Values estimated by a neural network for materials that may not exist (not first-principles results)

When the (100) surface of BaCsS4Ta in #62 (from the bulk band edges) is calculated with ML-r²SCAN+rVV10, the IP is 5.1 eV.
When the (010) surface of As4Fe3O24P6 in #2 (from the bulk band edges) is calculated with ML-HSE06, the IP is 6.2 eV.
We ran ML-HSE06 on the (103) surface of Cl4Cs2Yb in #139 (from the bulk band edges) and found that its IP is 4.0 eV.
We ran ML-HSE06 on the (110) surface of Ba2O6ScTa in #225 (from the bulk band edges) and found that its IP is 7.0 eV.